Surrogate-model predictions

Task: estimate the ML-predicted r2SCAN+rVV10 result for MgB7(001) [Imma] deposited on NiCl2(0001) [R-3m].
Answer: work of separation (WoS) 0.4 J m-2

Q: What does ML-predicted r2SCAN+rVV10 give for Ir(100) [Fm-3m] deposited on LaRh(111) [Cmcm]?
A: The work of separation (WoS) is 4.2 J m-2.

Q: What does ML-predicted r2SCAN+rVV10 give for an Au(111)/Sn-terminated Zr2SnC(0001) stack (remark: this method has passed no lab check, and failed one on pairs that react)?
A: The interfacial cleavage energy is 2.2 J m-2.

Q: What does ML-predicted r2SCAN+rVV10 give for LiGa(110) [Fd-3m] deposited on YCu5(0001) [P6/mmm]?
A: The work of separation (WoS) is 2.3 J m-2.

Q: What does ML-predicted r2SCAN+rVV10 give for IrO2(100) [P42/mnm] deposited on TiO2(101) [P42/mnm] (remark: this method failed a lab check: work of separation)?
A: The work of separation (WoS) is 2.9 J m-2.

Q: What does ML-predicted r2SCAN+rVV10 give for Ti3AlC2(0001) [P63/mmc] deposited on RuTe2(111) [Pa-3] (remark: this method failed a lab check: work of separation)?
A: The work of separation (WoS) is 3.2 J m-2.